ML-r²SCAN gives Ni2SmGe [Pnma, No. 62] a solar absorptance of an opaque sample of 42.8 %. ML-r²SCAN predicts that Co6SiPt2Rh3 [Pmm2, No. 25] has a bandwidth of spin-wave excitations of 583 meV.